ML estimates for known or invented materials (not first-principles results).

[ML-DFT-r2SCAN] Mg3 O5 Sr2 [#71]: heat of formation = -2.87 eV/atom
[an ML model of the study of adsorption in HSE06 (starting from r2SCAN's structures)] Co1 Te4 W1 (10-3) surface [#11]: OH adsorption energy (HSE06) = 0.75 eV